Estimated by a model fitted to DFT

titanium(0001)/nickel monosilicide (210) (MnP structure) stack by surrogate r2SCAN+rVV10 (remark: this method has passed no lab check, and failed one on pairs that react) → work of separation 4.4 J/m²
Cu₂MgSiS₄(010) (Pmn2₁) with a titanium(101̄0) (P6₃/mmc) overlayer by surrogate r2SCAN+rVV10 (remark: this method failed a lab check: work of separation) → work of separation 2.4 J/m²
molybdenum mononitride (112̄0) (P6₃mc) with a dititanium oxide (0001) (P3̄m1) overlayer by surrogate r2SCAN+rVV10 → work of separation 5.9 J/m²
lithium fluoride (100) (Fm3̄m) with a lanthanum indate (100) (Pnma) overlayer by surrogate r2SCAN+rVV10 → work of separation 0.6 J/m²